Rough figures, taken from calculations and perturbed at random.

For S on O's site next to interstitial F in monoclinic HfO2 (P21/c) (remark: S_O–F_i can rearrange into a lower defect), we find the approximate hybrid DFT (HSE06) (+/-) level relative to the valence band maximum to be about 2.5 eV.
In the case of Sc vacancy in cubic Sc2O3 (Ia-3) (remark: the host may rearrange around v_Sc(+1)), the (+/0) level relative to the valence band maximum from approximate DFT (r2SCAN) is 0.28 eV.
Entry for a Si dopant on an Y site neighboring a Ca dopant on an Y site in cubic Y₂O₃: approximate PBE0 (0/2-) level relative to the valence band maximum = 5.7 eV.
For a Zn dopant on an Al site neighboring a Ca dopant on an Al site in sapphire (Al₂O₃), the approximate hybrid DFT (HSE06) (-/2-) level relative to the valence band maximum is 1.9 eV.
System: a missing O atom neighboring an Al dopant on a Zr site in monoclinic HfZrO₄ (Pc, modeled as an ordered alloy); functional: approximate DFT (r2SCAN); (-/3-) level relative to the valence band maximum: about 4.50 eV.
This section concerns a missing As atom neighboring an O dopant on an As site in zinc-blende GaAs (remark: the host may rearrange around O_As–v_As(+2); the host may rearrange around O_As–v_As(0); O_As–v_As can rearrange into a lower defect), whose (2+/0) level relative to the valence band maximum in approximate hybrid DFT (HSE06) is about -0.33 eV.
What does approximate PBE0 give for the (0/-) level relative to the valence band maximum of a missing N atom neighboring an O dopant on a N site in wurtzite AlN (P6₃mc)? 5.1 eV.
For Ag on Si's site in diamond cubic Si (Fd-3m), the approximate hybrid DFT (HSE06) (+/0) level relative to the valence band maximum is -0.5 eV.
